Machine-learning estimates, not calculations

crystal & symmetry & system & theory & migration energy [eV] \\
\hline
SiC & F-43m & interstitially diffusing Cu carrying total charge +2, 3C & ML-predicted HSE06 & 2.05 \\